Crystal	Symmetry	Theory	Remark	Result
amorphous Ge50In19Te31	-	ML-DFT (r2SCAN)	a learned potential made the glass	static dielectric constant 29
TlIrO₃	Pm-3m, cubic	ML-DFT (r2SCAN)	-	bulk modulus 201 GPa